compound & symmetry & system & method & remark & result \\
\hline
HfTe$_{2}$ contact to single-layer BiOBr & - & - & ML-r2SCAN+rVV10 & - & unrelaxed work of adhesion 0.2 J m⁻² \\
MgSe & P63mc & interstitial H, in the growth that favours it most & ML-r2SCAN+rVV10 with HSE06 band edges & further charges may be stable & defect formation energy E^f for a mid-gap Fermi level 2.1 eV \\
Cr$_{3}$Sn intermetallic & Pmmn, #59 & - & ML-r²SCAN & - & direction-averaged coefficient of linear thermal expansion (CLTE) at 300 K 16 10⁻⁶/K \\
thulium silver molybdenum oxide TmAgMo$_{2}$O$_{8}$ & R3m, #160 & (01$\bar{1}$2) surface & ML-r2SCAN+rVV10 & 4f levels left out & ionization potential (IP) 7.2 eV \\
ScRuAu$_{2}$Ga$_{2}$ intermetallic & P$\bar{6}$m2, #187 & (11$\bar{2}$2) surface & ML-r²SCAN & - & H adsorption energy (r2SCAN) -0.6 eV \\
monolayer α-In2Se3 (octahedral In down) on Sb(0001) & - & - & ML-r2SCAN+rVV10 & - & unrelaxed work of adhesion 0.3 J m⁻² \\
Al$_{3}$Be gate on amorphous HfO$_{2}$ & - & - & ML-r²SCAN & a learned potential made the glass & unrelaxed W$_{sep}$ 2.3 J m⁻² \\
crystalline Ti3WN4 on amorphous HfO2 with 4.5 O/nm² between them & - & - & ML-r²SCAN & a learned potential made the glass; this method failed a lab check & EWF 4.9 eV \\
potassium scandium indium oxide K$_{2}$ScInO$_{4}$ & P3, #143 & - & ML-r²SCAN & - & enthalpy of formation -2.3 eV per atom \\
film of hexagonal Ta$_{2}$AlC(0001) on α-BiNbO$_{4}$(010) & - & - & ML-r2SCAN+rVV10 with HSE06 band edges & this method failed a lab check & Φ$_{Bn}$ 1.1 eV \\
Mo$_{63}$Zr$_{37}$ glass (at.%) & - & - & ML-r²SCAN & a learned potential made the glass; the modulus is about 15% above a fully relaxed glass's & elastic modulus (E) 105 GPa \\
amorphous As51Al33Sr16 oxynitride with 9% N & - & - & an ML model of a learned potential & - & density 3.7 g/cm3 \\
BiIn$_{4}$Cr$_{6}$Sc$_{2}$As$_{9}$ & P1, #1 & - & ML-r2SCAN+rVV10 & - & enthalpy of formation -0.4 eV per atom \\
ordered Mo$_{0.5}$W$_{0.5}$OF$_{4}$ & P1, #1 & - & ML-r²SCAN & - & enthalpy of formation -2.7 eV per atom \\
TiTa$_{5}$HfCN$_{4}$ & Cm, #8 & - & ML-r²SCAN & - & rigidity modulus 169 GPa \\
Zr$_{8}$Y$_{3}$C$_{2}$S$_{4}$ & C2/m, #12 & - & ML-r2SCAN+D4 & - & incompressibility 111 GPa \\
amorphous Ge30Sb19Te51 & - & - & ML-r2SCAN+rVV10 & a learned potential made the glass & density 5.7 g/cm3 \\
GaSb$_{0.5}$P$_{0.5}$/In$_{0.1875}$Al$_{0.8125}$As$_{0.75}$Sb$_{0.25}$ interface, pseudomorphic on GaAs(001) & - & - & ML-HSE06+SOC & this method failed a lab check & band offset CBM(second layer) − CBM(first layer) -0.3 eV \\
interface between V(110) and BaF$_{2}$(110) & - & - & ML-r2SCAN+rVV10 with HSE06 band edges & - & Φ$_{Bn}$ 2.2 eV \\
In$_{0.1875}$Al$_{0.125}$Ga$_{0.6875}$As/GaP$_{0.1875}$As$_{0.8125}$ interface, pseudomorphic on InP(001) & - & - & ML-HSE06+SOC & this method failed a lab check & band offset VBM(first layer) − VBM(second layer) -0.1 eV \\
interface between AgMg(110) and polar orthorhombic hafnia-structured ZrO$_{2}$(210) & - & - & ML-r2SCAN+rVV10 with HSE06 band edges & - & Φ$_{Bn}$ 1.2 eV \\
NaInPO$_{4}$F & C2/c, #15 & 300 K & ML-r²SCAN & - & κ$_{L}$ (isotopically pure) 1.7 W/m·K \\
strontium cadmium antimonide SrCd$_{2}$Sb$_{2}$ & P$\bar{3}$m1, #164 & - & ML-r2SCAN+rVV10 & - & predicted E$_{g}$ 0.5 eV \\
rhodium tantalum phosphide RhTaP & Pnma, #62 & (112) surface & ML-r²SCAN & - & surface energy σ 1.7 J m⁻² \\
Ni2PdGe2 & P1 & - & ML-r2SCAN, quasi-harmonic to first order & - & α$_{V}$/3 at 300 K (r2SCAN) 13 10⁻⁶/K \\
rubidium sodium silver selenide Rb$_{2}$NaAgSe$_{2}$ & Ibam, #72 & - & ML-r2SCAN+rVV10 & - & average electron effective mass 0.24 m₀ \\
cubic Li$_{2}$S(110) covered by hexagonal K$_{3}$P(10$\bar{1}$0), coincidence cell 2 & - & - & ML-r2SCAN+rVV10 with HSE06 band edges & - & band offset VBM(film) − VBM(substrate) 2.8 eV \\
interface between CuAu(101) and Nb$_{2}$O$_{5}$(110) & - & - & ML-r2SCAN+rVV10 with HSE06 band edges & - & Φ$_{Bn}$ 1.4 eV \\
yttrium magnesium germanide Y$_{2}$MgGe$_{2}$ & P4/mbm, #127 & - & ML-HSE06 & - & predicted E$_{g}$ 0.0 eV \\
ordered LaBeCo$_{7}$Si$_{0.5}$Ge$_{1.5}$ & P$\bar{1}$, #2 & - & ML-PBEsol & - & rigidity modulus 67 GPa \\
Pb(001) on TiO2(001) (brookite structure) & - & - & ML-r2SCAN+rVV10 with HSE06 band edges & - & Φ$_{Bn}$ 0.4 eV \\
K2MgGeO4 & P21/c & (001) surface, from the bulk band edges & ML-HSE06 & - & ionization potential (IP) 6.2 eV \\